Estimated by a model fitted to DFT

With ML-HSE06, we obtain for As_Ge-Mn_i in diamond-cubic germanium in Fd-3m, #227 a binding energy (positive if they attract) (As_Ge(+1) + Mn_i(0) + e⁻ → As_Ge–Mn_i(0)) of 0.3 eV. Calculations on V_Si-Na_i in alpha-quartz silicon(IV) oxide with ML-HSE06 yield a binding energy (positive if they attract) (v_Si(-2) + Na_i(+1) → v_Si–Na_i(-1)) of 3.93 eV. Calculations on K_Si-Zr_Si in β-trisilicon tetranitride in P63/m, #176 with surrogate HSE06 yield a binding energy (positive if they attract) (between neutral defects) of 0.69 eV. With estimated HSE06, we obtain for Mn_Mo-V_S in 2H-moly disulfide in P63/mmc, #194 a binding energy (positive if they attract) (Mn_Mo(+1) + v_S(0) → Mn_Mo–v_S(+1)) of 0.13 eV.